Machine-learning estimates, not calculations

Calculations on Hf-site Lu adjacent to O-site P in baddeleyite-type hafnia with surrogate HSE06 (remark: shallow levels aren't counted) yield a (4+/2+) level relative to the valence band maximum of 2.17 eV.
Calculations on C-site Fe adjacent to Si-site Ti in 4H-silicon carbide with estimated HSE06 yield an Eb ((Fe(C)–Ti(Si))⁻ formed from Fe(C)⁻ + Ti(Si)⁰, energy cost of separating the pair) of 0.89 eV.